Rough figures, taken from calculations and perturbed at random

CdTe (F-43m), Zn on interstitial sites with charge +2, zinc-blende by approximate HSE06 => migration barrier (in all three dimensions) 0.62 eV
ZrN (Fm-3m), B atom at an interstitial site, rock-salt by approximate r2SCAN => hopping barrier for long-range diffusion (in all three dimensions) 2.78 eV